Crystal	Symmetry	Functional	Result
Ba3Nb5O14N	No. 1	ML-r²SCAN	hole mass 3.3 m_e
NbSbO4	No. 2	ML-r²SCAN	formation energy -2.27 eV/atom